A fitted model's guesses for materials that may not exist (not simulated directly).

With ML-r²SCAN, we obtain for Bi2TeO6 (P21/c) an ε(0) of 13.7. Calculations on Am2MoO6 (Pnnm) with ML-r²SCAN yield a heat of formation of -2.83 eV per atom. Calculations on Gd2MgGeSe2Br6 (C2) with ML-r2SCAN+rVV10 yield a CBM effective mass of 10.8 m₀. Calculations on a KTaxNb1−xO3 (x = 0.5)/YScO3 heterostructure, pseudomorphic on KNbO3(001) with an ML model of a dielectric-dependent hybrid + spin-orbit coupling (remark: this method failed a lab check) yield a valence-band edge of the first layer above that of the second layer of 0.07 eV. With ML-r2SCAN with HSE06's shift, we obtain for amorphous (MgO)0.756(Al2O3)0.111(SiO2)0.133 (remark: a learned potential made the glass; this method failed a lab check) an estimated optical band gap Eg from the Tauc plot of 4.82 eV. With ML-r2SCAN+rVV10, we obtain for amorphous Al58Si23Hf19 oxynitride with 50% N (remark: a learned potential made the glass) a formation energy per atom of -2.25 eV per atom. With ML-r2SCAN, quasi-harmonic to first order, we obtain for Ba6Ag23 (Fm-3m) a direction-averaged linear expansion coefficient αL(300 K) computed with the r2SCAN functional of 21.0 ×10⁻⁶ K⁻¹. With ML-r²SCAN, we obtain for Cu alloyed with Au (T = 850 K) a ΔG_seg at grain boundaries of -0.32 eV. Calculations on amorphous Zr58Mo17B25 with ML-r²SCAN (remark: a learned potential made the glass) yield a material density of 6.78 g/cm3. Calculations on Pt3BeSi2 (Pmmm) with ML-r²SCAN yield a heat of formation of -0.60 eV per atom. Calculations on YThAu2InSn (P-4m2) with ML-r²SCAN yield a CBM effective mass of 0.43 m₀. Calculations on amorphous Y52Se48 oxide with ML-r2SCAN+rVV10 (remark: a learned potential made the glass) yield a material density of 4.75 g/cm3. Calculations on PdN6O14 (P21/c) with ML-r²SCAN yield a shear modulus μ of 7.1 GPa. Calculations on amorphous Si0.78Sc0.22O0.945N0.63 with an ML model of a learned potential yield a mass density ρm of 2.87 g/cm3. With ML-r²SCAN, we obtain for amorphous Si0.56La0.16Sc0.15Al0.13O1.063N0.478 (remark: a learned potential made the glass) a formation energy per atom of -2.57 eV per atom. With ML-r²SCAN, we obtain for ordered Mg0.5Hg0.25Zn0.25S (Pmn21) an effective mass (holes) of 1.36 m₀.